Machine-learning estimates, not calculations

As on O's site next to Sc on Hf's site in monoclinic HfO2 (P21/c) was studied in surrogate HSE (remark: shallow levels aren't counted), where its (+2/+1) defect level below the bottom of the conduction band equals 3.23 eV.